Machine-learning estimates, not calculations

With estimated HSE, we obtain for the C-Te pair (CN–TeN) in alpha-gallium mononitride (remark: shallow levels aren't counted) a (1+/0) charge transition level above the VBM of 0.97 eV.
With ML-estimated HSE, we obtain for the As-Hf pair (AsN–HfAl) in wurtzite aluminium nitride in P63mc, hexagonal an E_bind (neutral pair from neutral constituents, positive means attraction) of 0.42 eV.
With surrogate r²SCAN, we obtain for N migration by the vacancy mechanism in HfO2 in P21/c (monoclinic, on O's site, paired with a vacancy of O, charge +3) a migration barrier of 1.96 eV.
Calculations on diffusion of the Hf_C-V_C complex in 4H-carborundum (q=0) with estimated HSE yield a migration barrier of 5.24 eV.